Estimates, from a fitted model

For each compound: ML-estimated electronic permittivity; ML-estimated band gap energy [eV]; ML-estimated bulk modulus K [GPa]
La2KTe5Ag3 is 9 1.3 34.8
Li2Eu1.86Nb2.85Ta0.15O10 is 5.2 2.0 125
InKO2 is 3.5 3.8 98
CaKCl3 is 2.5 7.6 23.7
CaTi2H6O8 is 3.6 3.8 66
Ca0.95Sr0.05F2 (No. 225) is 2.1 11.2 82
GaCaF5 is 1.9 9.2 62
V3Ce3Mg2O14 is 3.8 2.1 101
MgSnP2 is 7.9 1.9 63
Ag1.98Cu0.02MoO4 is 4.3 3.3 75
Al0.86In0.14N is 4.4 4.6 187
NbNaGeS5 is 6.8 1.8 29.0
Tb2P3Te9 is 10 0.9 24.5
ZnH2 is 4.1 4.6 23.2
Mg3N4W is 4.6 3.5 121
Ga0.64In0.36As is 12 0.9 68
Li3SbO3 is 3.5 4.0 41.3
Cd2Y3Br13 is 3.6 4.4 17.3
MnBi0.09Sb1.91Te4 is 30 0.17 29.6
AlKTe2 is 5.6 2.7 20.0
V4NiO11 is 4.9 1.6 87
Na4ZnNi2F10 is 2.0 5.5 65
Cd0.47Zn0.53As2 is 11 1.1 50
CdH2 is 5.2 3.4 28.4
K0.96Cs0.04Cl is 2.2 8.4 17.8
Mo2K7Cl15 is 2.8 2.0 15.3
Bi4Sn3Nb3Na3O21 is 5.1 3.1 105
MnV2S5 is 13 0.74 58
Ho1.97Ni0.03O3 is 3.5 5.1 153
BaAg2Sn0.7Ge0.3Se3S is 6.6 1.6 35.9
Ca3Ti2O7 is 4.7 3.4 155
Al6Se7 is 6.2 2.5 31.6